YMg6Cu6 (space group Immm) by ML-r2SCAN -> elastic constant (C11) 130 GPa
Zn4Ru2Sr3 (space group C2/m, monoclinic) by ML-r2SCAN -> elastic constant (C11) 71 GPa
HfZr2SiCu2 (space group P4mm, tetragonal) by ML-r2SCAN -> elastic constant (C11) 200 GPa
Ir4TiPd5 (space group P4/mmm) by ML-r2SCAN -> elastic constant (C11) 428 GPa
Cd7CuSb7Pd8Au3 (space group F-43m, cubic) by ML-r2SCAN -> elastic constant (C11) 125 GPa
Pr2Ag2Te3Se (space group P1) by ML-r2SCAN+rVV10 -> elastic constant (C11) 82 GPa
ScMgZn2 (space group F-43m) by ML-r2SCAN -> elastic constant (C11) 111 GPa
VMg2Si2GePO9 (space group Cm, monoclinic) by ML-r2SCAN -> elastic constant (C11) 230 GPa
Ba3Mn8Fe10B3Rh9 (space group P4/mmm, tetragonal) by ML-r2SCAN -> elastic constant (C11) 183 GPa
SrZn2Ge2 (space group I4/mmm) by ML-r2SCAN -> elastic constant (C11) 105 GPa
CaSe3 (space group Pnma, orthorhombic) by ML-r2SCAN+rVV10 -> elastic constant (C11) 65 GPa
CuRh2Mn (space group P4/mmm, tetragonal) by ML-r2SCAN -> elastic constant (C11) 268 GPa
Mn3SiMo4Ir13 (space group P4/nmm) by ML-r2SCAN -> elastic constant (C11) 549 GPa
IrTaP3S12 (space group P1, triclinic) by ML-r2SCAN -> elastic constant (C11) 50 GPa
C17H22N2O2 (space group P1, triclinic) by ML-r2SCAN+rVV10 -> elastic constant (C11) 20 GPa
Pd3AsF12 (space group P-6m2, hexagonal) by ML-r2SCAN -> elastic constant (C11) 66 GPa
SnCrAgO2S2 (space group Imm2, orthorhombic) by ML-r2SCAN -> elastic constant (C11) 196 GPa
N22H15Cl2Se6P (space group P1, triclinic) by ML-r2SCAN+rVV10 -> elastic constant (C11) 39 GPa
AlIrMg2 (space group P6_3/mmc, hexagonal) by ML-r2SCAN -> elastic constant (C11) 184 GPa
TlNaI4 (space group P2_12_12_1, orthorhombic) by ML-r2SCAN+rVV10 -> elastic constant (C11) 15 GPa
Sn2Hf2Y3BO14 (space group P-1, triclinic) by ML-r2SCAN -> elastic constant (C11) 296 GPa
AgPt6Ba2Si (space group R-3m, rhombohedral) by ML-r2SCAN -> elastic constant (C11) 173 GPa
SrCa5Ga6 (space group Cmmm) by ML-r2SCAN -> elastic constant (C11) 87 GPa
Al2HfBa2S8 (space group C2, monoclinic) by ML-r2SCAN+rVV10 -> elastic constant (C11) 73 GPa